Formula & Space group & System & Functional & Remark & Result \\
\hline
TiCuPt2RhAu4 & P4/nmm & - & ML-r2SCAN & - & bulk modulus B0 190 GPa \\
AlAs(110) (F-43m)/MgSe(110) (F-43m) junction & - & - & ML-r²SCAN+rVV10 with HSE06 band edges & - & band offset VBM(AlAs) − VBM(MgSe) 1.56 eV \\
As5Cu5Se10Tl6Zn4 & Imm2 & - & ML-r²SCAN+rVV10 & - & estimated Eg 0.00 eV \\
Pm-3m LaZn(110) on R3c BiFeO3(11-20) & - & - & ML-r²SCAN+rVV10 & this method failed a lab check & ideal work of separation 3.20 J/m^2 \\
YGa/AlGaSb2(001) interface & - & - & ML-r2SCAN & - & interfacial energy per unit area (γ_int) -0.14 J/m^2 \\
BeCl4KLi & P2_1/m & (100) surface & ML-r²SCAN+D4 & - & surface energy γ 0.18 J/m^2 \\
amorphous Mg50Si27Cu23 oxide & - & - & ML-r²SCAN with HSE06's shift & a learned potential made the glass; this method failed a lab check & estimated Tauc gap 4.19 eV \\
Ni3RhS3Se & R3m & - & ML-r2SCAN & - & heat of formation -0.41 eV per atom \\
amorphous 52ZrO2·37SrO·11SiO2 & - & - & ML-r2SCAN & a learned potential made the glass & εs 16.1 \\
SrYON & Pbcm & - & ML-r2SCAN & - & heat of formation -2.33 eV per atom \\
AgBaS3Y & Cmcm & - & ML-r²SCAN+rVV10 & - & shear modulus G 30.0 GPa \\
CaLi2O7Si2Sr & P-31m & (11-21) surface, from the bulk band edges & ML-r2SCAN & - & valence band maximum below the vacuum level 6.46 eV \\
Cu & Fm-3m & dilute Sc solute & ML-r2SCAN & - & ΔH_sol (elemental solute reference) 0.03 eV \\
Dy18Ge3Te10S20 & R-3m & - & ML-r²SCAN+rVV10 & 4f levels left out & estimated Eg 1.48 eV \\
amorphous Hf66In25Al9 oxide & - & - & ML-r²SCAN+rVV10 & a learned potential made the glass & elastic modulus 138 GPa \\
SrYRh2 & R-3m & - & ML-r2SCAN & - & estimated Eg 0.00 eV \\
HoCrC2 & P63/mmc & Cr and Ho on each other's sites, charge: 0 & ML-r2SCAN & - & energy cost of swapping two nearby atoms 4.16 eV \\
GaMgRu2Sc4 & P4/mmm & (100) surface & ML-r2SCAN & - & surface energy γ 1.43 J/m^2 \\
Ba3Hg2Se5 & C2 & - & ML-r2SCAN & without LO-TO splitting & highest optical phonon frequency at Γ 206 cm⁻¹ \\
InAs0.125P0.875/Zn0.125Cd0.1875Mg0.6875Se interface, (001) orientation, at the in-plane lattice constant of InP0.75Sb0.25 & - & - & ML-HSE06+SOC & this method failed a lab check & band offset VBM(InAs0.125P0.875) − VBM(Zn0.125Cd0.1875Mg0.6875Se) 1.04 eV \\
amorphous Al69Si25Ti6 oxynitride with 9% N & - & - & ML-HSE06 & a learned potential made the glass & estimated Eg including tail states 3.95 eV \\
Cl3F3Mn2Tl2 & Cmcm & - & ML-r²SCAN+U and HSE06 & - & high-frequency dielectric constant ε∞ 3.42 \\
CsGeMgRbTe4 & C2 & - & ML-r²SCAN+rVV10 & - & me* 0.64 m_0 \\
CoAl(110) deposited on La2O3(0001) (A-type sesquioxide type) & - & - & ML-r²SCAN+rVV10 with HSE06 band edges & - & n-type barrier height 2.11 eV \\